Learned estimates of DFT results (not calculations).

Ni$_{5}$Si$_{2}$ (Cccm, orthorhombic) by ML-r²SCAN → bulk modulus of elasticity 216 GPa
ZnMn$_{4}$SiC$_{2}$ (P4/mmm, tetragonal) by ML-r²SCAN → bulk modulus of elasticity 157 GPa
Sr3Fe8Cu3As2Se2S12 (I-42m) by ML-r²SCAN → bulk modulus of elasticity 52 GPa
IrMnMoSi (F$\bar{4}$3m, cubic) by ML-r²SCAN → bulk modulus of elasticity 247 GPa
NiCoAu$_{2}$ (P4/mmm, tetragonal) by ML-r²SCAN → bulk modulus of elasticity 165 GPa
PdHg$_{3}$Fe$_{3}$CaF$_{16}$ (P$\bar{1}$, triclinic) by ML-r2SCAN+U+rVV10 → bulk modulus of elasticity 49 GPa
HfSr$_{2}$Li$_{2}$Se$_{5}$ (C2/m, monoclinic) by ML-r²SCAN → bulk modulus of elasticity 44 GPa
Zn$_{2}$Cu (P$\bar{1}$, triclinic) by ML-r²SCAN → bulk modulus of elasticity 116 GPa
Ni$_{4}$Rh$_{4}$Y (P4$_{2}$/nmc, tetragonal) by ML-r²SCAN → bulk modulus of elasticity 192 GPa
C12H12CaN10O2 (P21/c) by ML-r2SCAN+rVV10 → bulk modulus of elasticity 21 GPa
C14H22O4 (P21) by ML-r2SCAN+rVV10 → bulk modulus of elasticity 12 GPa
Sr$_{3}$La$_{3}$Sb$_{8}$Ir$_{8}$ (Immm, orthorhombic) by ML-r²SCAN → bulk modulus of elasticity 108 GPa
Cu$_{5}$Sc$_{6}$Se (C2/m, monoclinic) by ML-r²SCAN → bulk modulus of elasticity 89 GPa
AsTiTaO$_{6}$ (P$\bar{3}$1c, trigonal) by ML-r2SCAN+U → bulk modulus of elasticity 122 GPa
C16H4Te2S2F6 (P-1) by ML-r2SCAN+rVV10 → bulk modulus of elasticity 11 GPa
Pt$_{8}$Co$_{2}$Mn$_{2}$Ce (R$\bar{3}$m, rhombohedral) by ML-r²SCAN → bulk modulus of elasticity 183 GPa
TiPtCuGa (F-43m) by ML-r²SCAN → bulk modulus of elasticity 180 GPa
YCrB$_{2}$F$_{8}$ (C2/m, monoclinic) by ML-r2SCAN+U → bulk modulus of elasticity 34 GPa
Au$_{2}$Pd$_{3}$AgTi$_{4}$Mg$_{8}$ (Cmce, orthorhombic) by ML-r²SCAN → bulk modulus of elasticity 88 GPa
Sc2CuNi3 (P4mm) by ML-r²SCAN → bulk modulus of elasticity 133 GPa
Ba7AgV2O2 (I4/mmm) by ML-r2SCAN+rVV10 → bulk modulus of elasticity 28 GPa
SrRh$_{6}$SiTi$_{3}$ (P$\bar{6}$m2, hexagonal) by ML-r²SCAN → bulk modulus of elasticity 179 GPa
Pt$_{4}$CoV$_{5}$ (P4/mmm, tetragonal) by ML-r²SCAN → bulk modulus of elasticity 214 GPa
niobium oxytriiodide (NbOI$_{3}$) (C2, monoclinic) by ML-r2SCAN+rVV10 → bulk modulus of elasticity 12 GPa